Estimates from a network trained on simulations for materials that may not exist (not first-principles results):

Task: estimate the ML-r²SCAN result for Sc4MnN2 (Cmcm).
Answer: bulk resistivity at room temperature 72 μΩ·cm

Task: estimate the ML-r2SCAN+rVV10 with HSE06 band edges result for the YGa₂(10-11)/tetragonal GeO₂(101) interface, coincidence cell 2 (remark: this method failed a lab check).
Answer: φ_Bn 0.36 eV